Within ML-DFT-r2SCAN, tetragonal CaSb2Te4(100) (I-42d) is found to have an IP of 4.98 eV.

Within ML-r2SCAN+rVV10, tetragonal Sr2CuPSe2(001) (I-4m2) is found to have an IP of 4.24 eV.

Within ML-DFT-r2SCAN, tetragonal Zr2SiS6(221) (P4_2/mnm) is found to have an IP of 6.34 eV.

Within ML-r2SCAN+rVV10, monoclinic H2SeO4(100) (P2_1/c) is found to have an IP of 8.69 eV.

The (121) surface of AlYS3 (Pnma) was studied in ML-r2SCAN+rVV10, where its IP equals 6.32 eV.

orthorhombic GaMgLaTe4(001) (Pnma) was studied in ML-r2SCAN+rVV10, where its IP equals 5.58 eV.

triclinic V2Cu3S8(001) (P-1) was studied in ML-r2SCAN+U, where its IP equals 5.99 eV.

monoclinic SnCrKS4(10-1) (Pm) was studied in ML-r2SCAN+rVV10, where its IP equals 5.09 eV.

Within ML-DFT-r2SCAN, tetragonal MnMgSe2(112) (I-42d) is found to have an IP of 5.90 eV.

Within ML-DFT-r2SCAN, triclinic CaY2LuO6(001) (P-1) is found to have an IP of 4.80 eV.

Within ML-DFT-r2SCAN, trigonal Te2SeO9(10-10) (P-3c1) is found to have an IP of 8.18 eV.

The (100) surface of LaHfSbO6 (Pna21) was studied in ML-DFT-r2SCAN, where its IP equals 6.25 eV.

Within ML-r2SCAN+rVV10, orthorhombic BeMgO2(110) (Pna2_1) is found to have an IP of 5.92 eV.

Within ML-r2SCAN+rVV10, orthorhombic GeBPO5(011) (Pmmn) is found to have an IP of 7.09 eV.

Within ML-DFT-r2SCAN, monoclinic Ga2La4O9(31-1) (C2/c) is found to have an IP of 5.28 eV.

triclinic Ti3Al2SrO10(01-2) (P-1) was studied in ML-DFT-r2SCAN, where its IP equals 6.79 eV.